Approximate values from a learned model for known or invented materials

1. melt-quenched amorphous Te70As22S5Ge3: ML-DFT-HSE06 (remark: a learned potential made the glass) estimated E_gap (excl. tail states) 1.3 eV